| compound | symmetry | method | predicted band gap E_g [eV] |
|---|---|---|---|
| Ba₂Ca₃La₂Al₄O₁₄ | R3̄m, #166 | ML-G0W0 with spin-orbit coupling | 6.38 |
| Y₃ScO₆ | R3̄, #148 | ML-GW (G0W0 from r2SCAN) | 6.91 |
| Cd₄ZnBe₃Se₈ | C2, #5 | ML-G0W0 with spin-orbit coupling | 2.83 |
| BaSrAg2O4 | P4/mmm | ML-HSE06 hybrid DFT | 0.00 |
| Y₆MgGe₂Se₁₄ | P3, #143 | ML-HSE06 hybrid DFT | 2.28 |
| Sr₂SnGe₂ | Cmmm, #65 | ML-HSE06 hybrid DFT | 0.00 |
| Ag₂PdAlO₄ | I4̄, #82 | ML-HSE06 hybrid DFT | 0.50 |
| PbZr31O64 | P-42m | ML-HSE06 hybrid DFT | 4.43 |
| Co₂Ni | P3̄m1, #164 | ML-HSE06 hybrid DFT | 0.00 |
| Cs3NbH8 | Cm | ML-HSE06 hybrid DFT | 3.50 |
| InVO₂(SeO₃)₂ | Pm, #6 | ML-GW (G0W0 from r2SCAN) | 3.86 |
| Cs₂Ti₂NiAgF₁₂ | P1̄, #2 | ML-HSE06 hybrid DFT | 2.28 |
| Tl₂Mo(O₂)₄ | P2₁/c, #14 | ML-HSE06 hybrid DFT | 2.05 |
| C₂₀H₃₂Cl₂CuN₄O₁₂ | P1̄, #2 | ML-HSE06 hybrid DFT | 3.81 |
| Cs₃BiO₃ | P2₁/c, #14 | ML-HSE06 hybrid DFT | 3.77 |
| H₃₇C₃₆O₅ | P2₁/c, #14 | ML-G0W0 with spin-orbit coupling | 3.65 |
| PbMnIrO₆ | P3̄1c, #163 | ML-HSE06 hybrid DFT | 0.61 |
| Zr₅Sb₃N | P6₃/mcm, #193 | ML-HSE06 hybrid DFT | 0.00 |
| CrZrO₄ | P2/c, #13 | ML-HSE06 hybrid DFT | 2.03 |
| Li4Sr2LaAlSiN6 | Cm | ML-HSEsol | 3.12 |
| La2MnTaO6 | C2 | ML-HSE06 hybrid DFT | 1.87 |
| Ba₁₂Ru₃TeO₂₈ | P4₂mc, #105 | ML-HSE06 hybrid DFT | 1.36 |
| CoCr₂O₂(PO₄)₂ | P1̄, #2 | ML-HSE06 hybrid DFT | 1.53 |
| phosphorus pentoxide | P2₁/c, #14 | ML-evGW0 | 9.88 |